Compound & Space group & Theory & Predicted electronic band gap [eV] \\
\hline
BaSr7N4Cl4 & Fdd2 & ML-HSE06 & 2.54 \\